Machine-learning estimates, not calculations

- SiC [F-43m], Ti(C) diffusing via V(C) [-1], 3C: ML-predicted r2SCAN activation energy for migration 4.35 eV
- bixbyite In2O3, As at a site normally held by O and the Sn_In substitutional defect on neighbouring sites: estimated HSE06 (remark: shallow levels aren't counted) transition level above valence band (+6/+4) 0.93 eV
- β-Si3N4, calcium at a silicon site paired with zinc on the silicon site: surrogate HSE06 binding energy (Fermi level at the conduction band's bottom) -2 eV
- ZnS [F-43m], Re migration by the interstitial mechanism, zinc-blende, charge +2: ML-predicted HSE06 diffusion barrier 1.25 eV
- La2O3, interstitial Pd atoms in charge state +4, hexagonal: ML-predicted HSE06 long-range migration barrier 1.86 eV
- HfZrO4 [Pc], Cd at a site normally held by Hf next to the O-on-Hf substitution, an ordered alloy: estimated HSE06 (remark: shallow levels aren't counted) +2/+1 level, VBM-referenced 0.83 eV
- hexagonal GeO2, substitutional I on the O site in the first coordination shell of one Ga atom in place of a host O atom: ML-predicted HSE06 (remark: shallow levels aren't counted) E(+1/0) − E_VBM 3.12 eV
- silicon, vacancy of Si next to interstitial Cr: estimated HSE06 binding energy (attraction positive) for v_Si(-2) + Cr_i(+1) → v_Si–Cr_i(-1) 2.68 eV
- zinc-blende CdTe, one Al atom in place of a host Cd atom adjacent to the P_Te substitutional defect: ML-HSE06 binding energy when E_F lies at the conduction band's bottom 0.56 eV
- monoclinic Ga2O3, O interstitial beside Mo at a Ga site: ML-HSE06 binding energy (attraction positive) for Mo_Ga(+2) + O_i(0) → Mo_Ga–O_i(+2) 0.27 eV
- sinoite (Si2N2O), nearest-neighbor pair of S on the O site and N substituting for Si: surrogate HSE06 E_B (neutral) 2.21 eV
- α-Al2O3, +2 state of interstitial Ge atoms: ML-estimated HSE06 migration enthalpy 2.4 eV